Machine-learning estimates, not calculations

| Formula | Symmetry | System | Theory | Remark | Result |
|---|---|---|---|---|---|
| polar orthorhombic HfO2 | Pca21 | single Si atom replacing O immediately neighbouring the N_O substitutional defect | ML-HSE06 | shallow levels aren't counted | -1/-3 transition level relative to the CBM (downward) 2.08 eV |
| diamond cubic Si | Fd-3m | Ge_Si substitutional defect and Ag at a site normally held by Si side by side | ML-HSE06 | shallow levels aren't counted | transition level below conduction band (+1/0) 0.95 eV |